# Output of a DFT surrogate

Pb<sub>2</sub>Ir<sub>2</sub>Zn<sub>3</sub>Ga (Cm) by ML-r2SCAN -> reflectance (450 nm) 52 %